Machine-learning estimates, not calculations

Ge, Te_Ge–H_i | surrogate hybrid DFT (HSE06) | pairing energy (isolated defects minus complex) for (Te_Ge–H_i)^+1 from Te_Ge^+2 + H_i^-1 1.3 eV